{"formula": "ErPdSb", "sg": "Pnma", "xc": "ML-DFT-r2SCAN", "mass density [g/cm³]": 10}
{"formula": "Pd9InBi2", "sg": "P4/mmm", "xc": "ML-DFT-r2SCAN", "resistivity–mean free path product along the worst axis [×10⁻¹⁶ Ω m²]": 41}